These calculated values have been blurred a little, so none is exact.

Note on N interstitial migration in 3C-carborundum (q = 0, unpaired electrons: 1): migration barrier (in all three dimensions) with approximate DFT (r2SCAN) is 2.1 eV.
In approximate r2SCAN+rVV10 with HSE06 band edges, the electron barrier associated with Fe2P-type Pd2Si(10-10)/cubic K2O(110) (remark: this method failed a lab check: a barrier's change between two metals on one substrate) is 1.77 eV.
Turning to cubic AlP(100) with a monoclinic CuAl(10-1) overlayer (remark: this method failed a lab check: work of separation), the approximate r2SCAN+rVV10 work of separation amounts to 1.84 J/m².
This section concerns In0.125Ga0.875P/GaAs0.3125P0.6875 on GaAs0.3125P0.6875(001), whose hole barrier from the first layer into the second in approximate HSE06 + SOC is -0.24 eV.
Using approximate HSE06 + SOC, we find that the electron barrier from the first layer into the second for the GaP/Al0.6875In0.3125P heterojunction, pseudomorphic on GaP(001) is about -0.52 eV.
In the approximate DFT (r2SCAN) description of La interstitial migration in monoclinic zirconium(IV) oxide (q = +3), the migration barrier (along [1 -1 0]) is 1.64 eV.
If approximate hybrid DFT (HSE06) is used for a defect pair of C on the O site and Sn on the Hf site in m-hafnium(IV) oxide (remark: the host may rearrange around C_O–Sn_Hf(+6); C_O–Sn_Hf(+6) may not be converged; the host may rearrange around C_O(+6); C_O(+6) may not be converged), the resulting binding energy (positive if they attract) (Fermi level at the host's own trapped hole's level) is about -0.30 eV.
In the case of N on the O site in MgO (magnesium monoxide) (Fm-3m, #225), the transition level below conduction band (+1/0) from approximate hybrid DFT (HSE06) is 5.95 eV.
The approximate DFT (r2SCAN) binding energy (positive if they attract) (Sn_Si(0) + v_Si(-1) → Sn_Si–v_Si(-1)) for a defect pair of Sn on the Si site and a Si vacancy in alpha-quartz silicon(IV) oxide (P3221, #154) (remark: Sn_Si–v_Si(-1) can rearrange into a lower defect; Sn_Si–v_Si can rearrange into a lower defect) is 2.67 eV.
In the case of Bi in place of Ge or Si at the interface of Si on Si0.75Ge0.25(001) (1.66×10¹⁴ per cm²) (remark: the alloy is an ordered stand-in), the segregation energy (from the interior of Si) from approximate DFT (r2SCAN) is 0.0 eV.
Result for a defect pair of Hf on the Zr site and Nb on the Zr site in monoclinic zirconium(IV) oxide, approximate hybrid DFT (HSE06) level, transition level below conduction band (0/-1): 0.8 eV.
For vacancy-assisted diffusion of substitutional Ga on Si sites in 4H-carborundum (q = -2, unpaired electrons: 3) (remark: The lowest form has the vacancy as far from the guest as the definition allows, so they may repel, and be kept together only by the definition; At the lowest form or the saddle a carrier is only weakly bound, and spreads over much of the supercell; If the spin changes on the way, to 1 unpaired electrons, the barrier in r2SCAN could be as low as 3.64 eV; If the spin changes on the way, to 1 unpaired electrons, the barrier in HSE06 could be as low as 3.52 eV), the upper bound on the migration barrier (in all three dimensions) expected from approximate DFT (r2SCAN) is 4.47 eV.
Going by approximate DFT (r2SCAN), the migration barrier (within the (0 0 1) plane) for Si interstitial migration in wurtzite zinc monoxide (q = +4) should be about 2.00 eV.
The value we adopt for the approximate hybrid DFT (HSE06) migration barrier (along [0 0 1]) of Ga interstitial migration in rutile tin(IV) oxide (q = +3) is 0.1 eV.
